Learned estimates of DFT results for known or invented materials (not calculations).

Formula; Symmetry; Method; Result
WSn6Co6V2Zr2Hf; P3; ML-DFT-r2SCAN; hole eff. mass 2.74 m_e
AlGaBiO6; P-31c; ML-DFT-r2SCAN; bulk modulus 173 GPa